To the reader: each result here is what a machine-learned model estimates the named functional would give, not a calculation or measurement. Some random noise has been added.

We report the surrogate HSE06 binding energy (positive if they attract) (between neutral defects) for the oxygen–beryllium complex (OC–BeSi) in 3C-SiC as 4.15 eV.
Within surrogate HSE06, the full dissociation energy (cost of separating the cluster into a vacancy and individual dopants, all neutral) for a monovacancy with one B and one As substituted in its first shell in α-germanium comes to 1.7 eV.
The surrogate r²SCAN number for the relaxed work of separation (impurity left on the energetically preferred surface) of Al(111) deposited over 5.5 H atoms per square nanometre on CrB-structured TaB(111) (remark: not checked against measurements) is 1.90 J m⁻².
For P incorporated on the O sublattice next to a Ti interstitial defect in magnesia (MgO), surrogate HSE06 gives the binding energy (> 0 is attractive) for neutral pair from neutral constituents as 6.2 eV.
Modelling a film of Au(111) on CrB-structured VB(101) with a sheet density of 1.0e15 H atoms per cm² at the interface (remark: not checked against measurements) with surrogate r²SCAN, one finds that the relaxed adhesion energy (work per area to split the interface, minimized over which surface keeps the impurity) is 1.1 J m⁻².
